C4H7Al3FTe2O12P3 (P-1) by ML-r2SCAN+rVV10 → B/G 1.48
Sc4RuAl2 intermetallic (#166) by ML-r²SCAN → B/G 1.98
tantalum carbide Ta4C3 (#91) by ML-r²SCAN → B/G 1.80
B7Ge6Mn9Sc7Zn (#6) by ML-r²SCAN → B/G 1.251
barium nickel oxide Ba5Ni3O8 (#166) by ML-r2SCAN+U → B/G 2.25
Ba2Al intermetallic (#62) by ML-r²SCAN → B/G 2.05
MnNi2Zn intermetallic (#225) by ML-r²SCAN → B/G 2.11
Pd5Ge (Cm) by ML-r²SCAN → B/G 4.52
La13Pr2 (P-1) by ML-r²SCAN → B/G 1.63
zirconium tin silicide Zr5SnSi2 (#140) by ML-r²SCAN → B/G 1.73
As4O5S (#47) by ML-r2SCAN+rVV10 → B/G 2.03
Zr10Sn7 (P-31m) by ML-r²SCAN → B/G 1.84
Y4MgIn6Sb6Ir3 (P-3m1) by ML-r²SCAN → B/G 2.19
Mn4SiTe2 (#139) by ML-r2SCAN+rVV10 → B/G 1.43
calcium palladium indium antimonide Ca2Pd4InSb3 (#115) by ML-r²SCAN → B/G 4.71
Ir6Rh2Si8Y3 (#186) by ML-r²SCAN → B/G 2.24